Estimates for ideal, clean interfaces

crystal  functional  remark  result
Fm-3m Ag(111) with a Pm-3m NdB6(111) overlayer  ML-r²SCAN+rVV10  -  work per unit area to separate the interface into two free surfaces 1.59 J/m²
Fd-3m Bi2Ir2O7(100) with a C2/m NbTe2(10-1) overlayer  ML-r²SCAN+rVV10  -  work per unit area to separate the interface into two free surfaces 0.61 J/m²
R-3m RbHoO2(10-14) with a Fd-3m Bi2Sn2O7(110) overlayer  ML-r²SCAN+rVV10  -  work per unit area to separate the interface into two free surfaces 0.98 J/m²
P-3m1 MgCl2(0001) with a Pm-3m NbRh3(111) overlayer  ML-r²SCAN+rVV10  this method failed a lab check: work of separation  work per unit area to separate the interface into two free surfaces 0.39 J/m²
Cmcm CaAg(010) on C2/m Y2Si2O7(010)  ML-r²SCAN+rVV10  this method failed a lab check: work of separation  work per unit area to separate the interface into two free surfaces 1.08 J/m²
Pnma LaYO3(110) with a P63/mmc K3Sb(0001) overlayer  ML-r²SCAN+rVV10  -  work per unit area to separate the interface into two free surfaces 0.8 J/m²
R-3m RbSmSe2(10-14) with a Fd-3m NdMg2(110) overlayer  ML-r²SCAN+rVV10  this method failed a lab check: work of separation  work per unit area to separate the interface into two free surfaces 0.97 J/m²
C2/m Ni3Sn4(001) with a Pnma FeB(210) overlayer  ML-r²SCAN+rVV10  -  work per unit area to separate the interface into two free surfaces 2.5 J/m²
Fm-3m KF(100) with a P4/nmm ZrSiS(001) overlayer  ML-r²SCAN+rVV10  this method failed a lab check: work of separation  work per unit area to separate the interface into two free surfaces 0.23 J/m²
Pnma Pt2Ge3(100) with a P63/mmc Ru(10-10) overlayer  ML-r²SCAN+rVV10  -  work per unit area to separate the interface into two free surfaces 3.93 J/m²
Fm-3m InTe(111) on P-3m1 Sc2C(0001)  ML-r²SCAN+rVV10  -  work per unit area to separate the interface into two free surfaces 2.47 J/m²
F-43m CdTe(100) with a Fd-3m LaRu2(111) overlayer  ML-r²SCAN+rVV10  this method failed a lab check: work of separation  work per unit area to separate the interface into two free surfaces 1.93 J/m²
P-62m CaAgAs(10-10) with an I4/mmm Ba3In2O6(001) overlayer  ML-r²SCAN+rVV10  -  work per unit area to separate the interface into two free surfaces 1.19 J/m²
Fm-3m BaF2(111) with a Pm-3m AuZn(111) overlayer  ML-r²SCAN+rVV10  this method failed a lab check: work of separation  work per unit area to separate the interface into two free surfaces 0.86 J/m²
I4/mcm CoSn2(110) with a P-6m2 MoC(10-10) overlayer  ML-r²SCAN+rVV10  -  work per unit area to separate the interface into two free surfaces 2.65 J/m²
P-3m1 PtS2(0001) with a Fm-3m ErSb(100) overlayer  ML-r²SCAN+rVV10  this method failed a lab check: work of separation  work per unit area to separate the interface into two free surfaces 0.68 J/m²
I4/mmm ZrAl3(101) with a Fm-3m Co2MnSn(110) overlayer  ML-r²SCAN+rVV10  -  work per unit area to separate the interface into two free surfaces 3.09 J/m²
I4/mmm Bi2O2Se(101) with a P-6m2 GaSe(0001) overlayer  ML-r²SCAN+rVV10  -  work per unit area to separate the interface into two free surfaces 0.28 J/m²
P63/mmc InGaO3(0001) with an I41/amd Sn(100) overlayer  ML-r²SCAN+rVV10  this method failed a lab check: work of separation  work per unit area to separate the interface into two free surfaces 0.75 J/m²
C2/m BaBiO3(10-1) with a Fd-3m ZnFe2O4(110) overlayer  ML-r²SCAN+rVV10  -  work per unit area to separate the interface into two free surfaces 1.65 J/m²
P63/mmc Ru(0001) with a P6/mmm ScB2(11-20) overlayer  ML-r²SCAN+rVV10  -  work per unit area to separate the interface into two free surfaces 4.56 J/m²
Im-3m Li(100) with a P63/mmc Ti2GaN(0001) overlayer  ML-r²SCAN+rVV10  -  work per unit area to separate the interface into two free surfaces 2.01 J/m²
P-3m1 Sb2Te(0001) with a Pm-3n Nb3Pt(111) overlayer  ML-r²SCAN+rVV10  -  work per unit area to separate the interface into two free surfaces 2.72 J/m²
Al3Sc(111)–Sr-terminated SrZrO3(010) interface  ML-r²SCAN+rVV10  this method failed a lab check: a work of adhesion's change between two substrates  reversible work per unit area to separate the interface into two free surfaces 1.07 J/m²